Estimates from a network trained on simulations for known or invented materials.

crystal & symmetry & method & result \\
\hline
Ca$_5$F$_4$Au & P4/mmm & ML-r2SCAN & imaginary part of the interband dielectric function at 1 eV 3.07 \\
TaN$_4$Mg$_3$ & R$\bar{3}$m & ML-r2SCAN & elastic constant C$_{33}$ 332 GPa \\